# Surrogate-model predictions for possibly hypothetical materials

We ran ML-r2SCAN+rVV10 on amorphous zirconium germanium oxynitride (Zr0.82Ge0.18O1.854N0.098) (remark: a learned potential made the glass) and found that its mass per unit volume is 5.32 g/cc.
We ran ML-r2SCAN+U on Cs2Ti2Be2Sn3O12 (R3m) and found that its mh is 5.0 mₑ.
When Ge (111) covered by ScP is calculated with ML-r2SCAN with HSE06 band edges (remark: this method failed a lab check), the n-type barrier height is 0.36 eV.
We ran an ML model of a learned potential on amorphous yttrium silicon oxynitride (Y0.53Si0.47O1.262N0.315) and found that its density (d) is 4.13 g/cc.